# Surrogate-model predictions for possibly hypothetical materials

Fe(110)/V-terminated SrVO3(001) interface | ML-r²SCAN+rVV10 (remark: this method failed a lab check) | ideal work of separation (W_sep) 2.61 J/m^2
Bi(0001)/BaF2(111) interface | ML-r²SCAN+rVV10 (remark: this method failed a lab check) | ideal work of separation (W_sep) 0.21 J/m^2
AgMg(110)/Re-terminated ReB2(0001) interface | ML-r²SCAN+rVV10 (remark: this method failed a lab check) | ideal work of separation (W_sep) 2.95 J/m^2
Nb(110)/PdSi(111) interface | ML-r²SCAN+rVV10 (remark: this method failed a lab check) | ideal work of separation (W_sep) 3.90 J/m^2